Surrogate-model predictions

According to estimated r2SCAN+rVV10, Fd-3m LuIr2(100) on Im-3m Li(100) has a work of separation per unit area of 2.79 J/m^2.